Estimates, from a fitted model

FeSi1.8Ge0.2 (room temperature) — ML-estimated Poisson ratio: 0.18